Learned estimates of DFT results

When the K (110)/TiO<sub>2</sub> (101) (anatase type) interface is calculated with ML-r2SCAN+rVV10 with HSE06 band edges, the n-type Schottky barrier height is -0.04 eV.
We ran ML-r2SCAN+rVV10 with HSE06 band edges on Cd(0001) on ZrO2(001) (baddeleyite structure) and found that its n-type Schottky barrier height is 0.91 eV.
When the Co (0001)/BN (110) (zinc blende type) interface is calculated with ML-r2SCAN+rVV10 with HSE06 band edges, the n-type Schottky barrier height is 3.02 eV.
When Ba(110) on SrO(110) (rock salt structure) is calculated with ML-r2SCAN+rVV10 with HSE06 band edges, the n-type Schottky barrier height is 0.53 eV.
When the Ir (111)/thortveitite-structured Sc<sub>2</sub>Si<sub>2</sub>O<sub>7</sub> (111) interface is calculated with ML-r2SCAN+rVV10 with HSE06 band edges, the n-type Schottky barrier height is 2.73 eV.
We ran ML-r2SCAN+rVV10 with HSE06 band edges on the W (110)/In<sub>2</sub>O<sub>3</sub> (01−12) (corundum type) interface and found that its n-type Schottky barrier height is -0.62 eV.
We ran ML-r2SCAN+rVV10 with HSE06 band edges on the Sr (111)/orthorhombic perovskite-structured LaScO<sub>3</sub> (010) interface and found that its n-type Schottky barrier height is 1.67 eV.
We ran ML-r2SCAN+rVV10 with HSE06 band edges on Ag(001) on CaMoO4(112) (scheelite structure) and found that its n-type Schottky barrier height is 0.63 eV.